Surrogate-model predictions for known or invented materials (not first-principles results).

[ML-r2SCAN+U+rVV10 and HSE06] CoMnS2 (space group P-4m2): electronic contribution to the dielectric constant = 6.45
[ML-r2SCAN+rVV10] amorphous SiO2-Al2O3-B2O3 (molar ratio 76.5:12.3:11.1) (remark: a learned potential made the glass): ρ = 2.23 g/cm^3
[ML-DFT-r2SCAN] Ba4 O18 Sn3 Sr2 Zr3 (space group P-1): ε(0) = 27.1
[ML-DFT-r2SCAN] CdIn2SnP4 (space group I-42m), (102) surface: E_vac − E_VBM = 5.39 eV
[ML-DFT-r2SCAN] Co2NiGa2 (space group Cmcm): bulk modulus K = 178 GPa
[ML-r2SCAN+rVV10] amorphous W51Si24Fe15Al10 oxide (remark: a learned potential made the glass): ρ = 4.54 g/cm^3
[ML-r2SCAN+D3] amorphous Si11Ge5S84 (remark: a learned potential made the glass): formation energy = -0.21 eV/atom
[ML-r2SCAN with HSE06 band edges] PdSn3 on AlGaN2(10-10) (remark: this method failed a lab check): Schottky barrier to the conduction band = 1.96 eV
[ML-DFT-r2SCAN] Ag1 N1 Sc1 Zr2 (space group P4/mmm): plasma frequency = 3.36 eV
[ML-r2SCAN+rVV10] C14H11NO3S (space group P-1): predicted bandgap = 2.74 eV
[an ML model of a learned potential] amorphous gallium-germanium-arsenic-antimony-tellurium (7 at.% Ga, 13 at.% Ge, 16 at.% As, 11 at.% Sb and 53 at.% Te): ρ = 5.43 g/cm^3
[ML-r2SCAN+rVV10] Cu4 Sn1 Te4 (space group R3m): bulk modulus K = 59 GPa
[ML-DFT-r2SCAN] Sb2RuRh (space group I4/mcm): predicted bandgap = 0.00 eV
[ML-DFT-r2SCAN] MoIr3–3C-SiC(110) interface: interface energy per unit area = 2.08 J/m²
[ML-r2SCAN+rVV10 with HSE06 band edges] Bi1 Sc1 Te3 (space group R3m), N atom occupying a Te lattice site, in the growth that favours it most (remark: further charges may be stable): E_form (E_F at midgap) = 1.31 eV
[ML-RPBE] ScSi2 (space group P-3m1), (01-11) surface: ΔE_N (RPBE) = -0.74 eV